Machine-learning estimates, not calculations

With estimated HSE06 hybrid DFT, we obtain for Co_Si-Nᵢ in 4H-SiC (remark: shallow levels aren't counted) a transition level above valence band (+1/0) of 0.6 eV.

With ML-estimated HSE06 hybrid DFT, we obtain for Coᵢ-Hᵢ in C (Fd3̄m, No. 227) (remark: shallow levels aren't counted) a transition level above valence band (+2/+1) of 0.02 eV.

Calculations on Ti hopping between interstitial positions in zinc blende CdTe (+2 charge state) with surrogate HSE06 hybrid DFT yield a migration barrier of 1.08 eV.

Calculations on Hf_Mg-V_Mg in B1 MgO with estimated HSE06 hybrid DFT (remark: shallow levels aren't counted) yield a transition level above valence band (0/-1) of 6.09 eV.

Calculations on C_O-Nᵢ in alpha-Al₂O₃ with ML-predicted HSE06 hybrid DFT (remark: shallow levels aren't counted) yield a transition level above valence band (-1/-3) of 5.56 eV.

With estimated HSE06 hybrid DFT, we obtain for Ga_N-Zr_Ga in hexagonal GaN (remark: shallow levels aren't counted) a transition level below conduction band (0/-1) of 0.8 eV.

Calculations on Mn_Ge-Na_Ge in α-quartz GeO₂ (P3₁21, No. 152) with ML-predicted HSE06 hybrid DFT yield a binding energy (positive if they attract) (Mn_Ge(0) + Na_Ge(-2) → Mn_Ge–Na_Ge(-2)) of 1.69 eV.

With ML-estimated HSE06 hybrid DFT, we obtain for B_In-W_In in bixbyite In₂O₃ a binding energy (positive if they attract) (Fermi level at the host's own trapped hole's level) of 0.08 eV.